Surrogate-model predictions

compound  method  remark  result
hexagonal Ti2AlN (0001) covered by cubic NiAl (111)  surrogate r²SCAN+rVV10  -  work of separation (WoS) 4.63 J m-2
orthorhombic Cu2ZnSiS4 (010) covered by hexagonal Mo2GaC (10-12)  surrogate r²SCAN+rVV10  this method failed a lab check: work of separation  work of separation (WoS) 1.32 J m-2
cubic SrMg (100) covered by tetragonal PdHg (111)  surrogate r²SCAN+rVV10  -  work of separation (WoS) 2.84 J m-2
hexagonal K3As (0001) covered by cubic Li (111)  surrogate r²SCAN+rVV10  this method failed a lab check: work of separation  work of separation (WoS) 0.63 J m-2
AgMg(110) on VSi-ended V3Si(001) (A15 structure)  surrogate r²SCAN+rVV10  this method has passed no lab check, and failed one on pairs that react  interfacial cleavage energy 2.58 J m-2
Cmcm CaTi2O4(010) on Cmcm VB(010)  surrogate r²SCAN+rVV10  -  work of separation (WoS) 3.27 J m-2
ruthenium diboride-structured RuB2 (110)–Pb (001) interface  surrogate r²SCAN+rVV10  this method has passed no lab check, and failed one on pairs that react  interfacial cleavage energy 1.6 J m-2
SiO2 (111) (α-cristobalite type)–CoAl (110) interface  surrogate r²SCAN+rVV10  this method failed a lab check: a work of adhesion's change between two substrates  interfacial cleavage energy 1 J m-2
CrB-structured NbB (111)–AgMg (110) interface  surrogate r²SCAN+rVV10  this method has passed no lab check, and failed one on pairs that react  interfacial cleavage energy 2.62 J m-2
V-terminated A15-structured V3Si (001)–CoAl (110) interface  surrogate r²SCAN+rVV10  this method has passed no lab check, and failed one on pairs that react  interfacial cleavage energy 3.75 J m-2
K-terminated cubic perovskite-structured KMgF3 (001)–Cu3Au (111) interface  surrogate r²SCAN+rVV10  this method failed a lab check: a work of adhesion's change between two substrates  interfacial cleavage energy 0.32 J m-2
rhombohedral MgTiO3 (0001) covered by cubic BeSe (110)  surrogate r²SCAN+rVV10  -  work of separation (WoS) 0.45 J m-2
orthorhombic CaH2 (011) covered by orthorhombic BiCuS2 (001)  surrogate r²SCAN+rVV10  -  work of separation (WoS) 1.17 J m-2
orthorhombic CaSnO3 (100) covered by rhombohedral NaLuS2 (10-14)  surrogate r²SCAN+rVV10  -  work of separation (WoS) 1.07 J m-2
P41212 SiO2(100) on F-43m InAs(110)  surrogate r²SCAN+rVV10  -  work of separation (WoS) 1.36 J m-2
cubic SrZrO3 (110) covered by cubic Ti2C (100)  surrogate r²SCAN+rVV10  this method failed a lab check: work of separation  work of separation (WoS) 2.36 J m-2
orthorhombic Ni2Si (101) covered by cubic TiRe (111)  surrogate r²SCAN+rVV10  -  work of separation (WoS) 5.16 J m-2
orthorhombic ZrSi2 (001) covered by cubic Cu (110)  surrogate r²SCAN+rVV10  -  work of separation (WoS) 2.98 J m-2
hexagonal AlB2 (10-11) covered by trigonal Ta2N (11-2-1)  surrogate r²SCAN+rVV10  -  work of separation (WoS) 3.54 J m-2
trigonal HfS2 (0001) covered by hexagonal ZrB2 (0001)  surrogate r²SCAN+rVV10  this method failed a lab check: work of separation  work of separation (WoS) 2.19 J m-2
cubic YPt3 (100) covered by cubic NiAl (110)  surrogate r²SCAN+rVV10  -  work of separation (WoS) 4.07 J m-2
cubic NiMnSb (111) covered by cubic SrPd2 (111)  surrogate r²SCAN+rVV10  -  work of separation (WoS) 2.34 J m-2
rhombohedral As (0001) covered by tetragonal Hf5Te4 (110)  surrogate r²SCAN+rVV10  -  work of separation (WoS) 0.66 J m-2
I41/amd YSi2(001) on I4/mmm Mn3Ga(001)  surrogate r²SCAN+rVV10  -  work of separation (WoS) 3.77 J m-2
trigonal Ac2O3 (0001) covered by cubic BeSe (111)A  surrogate r²SCAN+rVV10  -  work of separation (WoS) 1.58 J m-2
P6/mmm YSi2(10-10) on P4/mmm PdHg(110)  surrogate r²SCAN+rVV10  -  work of separation (WoS) 1.91 J m-2
Pnma YScO3(100) on P63/mmc WS2(0001)  surrogate r²SCAN+rVV10  -  work of separation (WoS) 0.38 J m-2
tetragonal CaMoO4 (101) covered by tetragonal CuAl2 (101)  surrogate r²SCAN+rVV10  this method failed a lab check: work of separation  work of separation (WoS) 0.8 J m-2
orthorhombic BiTi8O7 (010) covered by cubic Ni (110)  surrogate r²SCAN+rVV10  -  work of separation (WoS) 3.23 J m-2
rock salt-structured ZrC (001)–Pt (001) interface  surrogate r²SCAN+rVV10  this method has passed no lab check, and failed one on pairs that react  interfacial cleavage energy 3.91 J m-2
cubic PdAs2 (110) covered by tetragonal Ti5Se4 (100)  surrogate r²SCAN+rVV10  -  work of separation (WoS) 1.05 J m-2
rhombohedral TeO3 (0001) covered by orthorhombic Cu3Al (001)  surrogate r²SCAN+rVV10  this method failed a lab check: work of separation  work of separation (WoS) 4.64 J m-2